Learned estimates of DFT results (not calculations).

ML-r2SCAN+rVV10 with HSE06 band edges run on Cmcm Y3Ge4(001) on Imma MgB7(001) (remark: this method failed a lab check) finished: Schottky barrier height for electrons = 0.79 eV
ML-r2SCAN+rVV10 with HSE06 band edges run on TaB2(0001) (P6/mmm) deposited on CuCrO2(1-102) (R-3m) (remark: this method failed a lab check) finished: Schottky barrier height for electrons = 1.56 eV
ML-r2SCAN+rVV10 with HSE06 band edges run on Pmmn Cu3Ge(001) on R3c BiFeO3(11-20) (remark: this method failed a lab check) finished: Schottky barrier height for electrons = 1.10 eV
ML-r2SCAN+rVV10 with HSE06 band edges run on Ti2AlN(0001) (P6_3/mmc) deposited on MgTe2(110) (Pa-3) (remark: this method failed a lab check) finished: Schottky barrier height for electrons = 0.62 eV
ML-r2SCAN+rVV10 with HSE06 band edges run on Ir2P(100) (Fm-3m) deposited on AlAs(110) (F-43m) (remark: this method failed a lab check) finished: Schottky barrier height for electrons = 0.85 eV
ML-r2SCAN+rVV10 with HSE06 band edges run on MoO2(10-1) (P2_1/c) deposited on Ca2Al2O5(110) (Ima2) (remark: this method failed a lab check) finished: Schottky barrier height for electrons = 3.97 eV
ML-r2SCAN+rVV10 with HSE06 band edges run on HoRh(110) (Pm-3m) deposited on AlF3(01-12) (R-3c) (remark: this method failed a lab check; 4f levels left out) finished: Schottky barrier height for electrons = 2.74 eV
ML-r2SCAN+rVV10 with HSE06 band edges run on P4/mbm V3B2(110) on R3m InSe(0001) (remark: this method failed a lab check) finished: Schottky barrier height for electrons = 0.58 eV
ML-r2SCAN+rVV10 with HSE06 band edges run on TaC(100) (Fm-3m) deposited on GaN(11-20) (P6_3mc) (remark: this method failed a lab check) finished: Schottky barrier height for electrons = 0.97 eV
ML-r2SCAN+rVV10 with HSE06 band edges run on Ti(0001) (P6_3/mmc) deposited on SnO2(100) (P4_2/mnm) (remark: this method failed a lab check) finished: Schottky barrier height for electrons = -0.59 eV
ML-r2SCAN+rVV10 with HSE06 band edges run on I41/amd Sn(100) on Pm-3m RbCaF3(100) (remark: this method failed a lab check) finished: Schottky barrier height for electrons = 3.62 eV
ML-r2SCAN+rVV10 with HSE06 band edges run on Fm-3m Co2FeSi(111) on P-6m2 InSe(0001) (remark: this method failed a lab check) finished: Schottky barrier height for electrons = 0.46 eV
ML-r2SCAN+rVV10 with HSE06 band edges run on MgB2(10-11) (P6/mmm) deposited on TiCoSb(110) (F-43m) (remark: this method failed a lab check) finished: Schottky barrier height for electrons = 0.59 eV
ML-r2SCAN+rVV10 with HSE06 band edges run on Pbcn FeAl3Si2(001) on Pnma InSbS3(001) (remark: this method failed a lab check) finished: Schottky barrier height for electrons = 0.32 eV
ML-r2SCAN+rVV10 with HSE06 band edges run on P63/mmc Re(10-10) on P-31m CdAs2O6(10-12) (remark: this method failed a lab check) finished: Schottky barrier height for electrons = 0.32 eV
ML-r2SCAN+rVV10 with HSE06 band edges run on Pb(111) (Fm-3m) deposited on ZnSe(110) (F-43m) (remark: this method failed a lab check) finished: Schottky barrier height for electrons = 0.88 eV
ML-r2SCAN+rVV10 with HSE06 band edges run on ZrSiS(001) (P4/nmm) deposited on ScF3(100) (Pm-3m) (remark: this method failed a lab check) finished: Schottky barrier height for electrons = 1.63 eV
ML-r2SCAN+rVV10 with HSE06 band edges run on Ti2GaN(0001) (P6_3/mmc) deposited on Zr3GeO8(101) (I-42m) (remark: this method failed a lab check) finished: Schottky barrier height for electrons = 0.84 eV
ML-r2SCAN+rVV10 with HSE06 band edges run on ScAs(100) (Fm-3m) deposited on MgCN2(01-12) (R-3m) (remark: this method failed a lab check) finished: Schottky barrier height for electrons = 2.29 eV
ML-r2SCAN+rVV10 with HSE06 band edges run on I4/mmm Y2BiO2(103) on P-4m2 AlInAs2(001) [zincblende (100)] (remark: this method failed a lab check) finished: Schottky barrier height for electrons = 0.77 eV
ML-r2SCAN+rVV10 with HSE06 band edges run on Im-3m Fe(110) on F-43m BeTe(110) (remark: this method failed a lab check) finished: Schottky barrier height for electrons = 1.07 eV
ML-r2SCAN+rVV10 with HSE06 band edges run on Cmcm TiSi2(021) on Pmn21 Ag3AsS4(010) (remark: this method failed a lab check) finished: Schottky barrier height for electrons = 0.57 eV
ML-r2SCAN+rVV10 with HSE06 band edges run on TiSi2(111) (Fddd) deposited on HfO2(110) (Fm-3m), fit 4 (remark: this method failed a lab check) finished: Schottky barrier height for electrons = 1.41 eV
ML-r2SCAN+rVV10 with HSE06 band edges run on Pt(110) (Fm-3m) deposited on NdSF(001) (P4/nmm) (remark: this method failed a lab check; 4f levels left out) finished: Schottky barrier height for electrons = 0.07 eV
ML-r2SCAN+rVV10 with HSE06 band edges run on NiAl(110) (Pm-3m) deposited on MgGeO3(110) (C2/c) (remark: this method failed a lab check) finished: Schottky barrier height for electrons = 0.44 eV
ML-r2SCAN+rVV10 with HSE06 band edges run on Pd(111) (Fm-3m) deposited on GeSb2Te4(0001) (R-3m) (remark: this method failed a lab check) finished: Schottky barrier height for electrons = 0.13 eV
ML-r2SCAN+rVV10 with HSE06 band edges run on P6/mmm YSi2(11-20) on P63mc AlN(10-10) (remark: this method failed a lab check) finished: Schottky barrier height for electrons = 2.44 eV
ML-r2SCAN+rVV10 with HSE06 band edges run on R-3m SrSn2As2(0001) on I41/a CaWO4(001) (remark: this method failed a lab check) finished: Schottky barrier height for electrons = 0.86 eV
ML-r2SCAN+rVV10 with HSE06 band edges run on TiN(100) (Fm-3m) deposited on RuSi(110) (P2_13) (remark: this method failed a lab check) finished: Schottky barrier height for electrons = 0.50 eV
ML-r2SCAN+rVV10 with HSE06 band edges run on Ta3Al2C(100) (P4_132) deposited on Cu2O(111) (Pn-3m) (remark: this method failed a lab check) finished: Schottky barrier height for electrons = 0.77 eV
ML-r2SCAN+rVV10 with HSE06 band edges run on P6/mmm NbAu2(11-20) on I-43d Bi4Si3O12(100) (remark: this method failed a lab check) finished: Schottky barrier height for electrons = 2.32 eV
ML-r2SCAN+rVV10 with HSE06 band edges run on MoO2(101) (P4_2/mnm) deposited on InPO4(011) (Cmcm) (remark: this method failed a lab check) finished: Schottky barrier height for electrons = 1.13 eV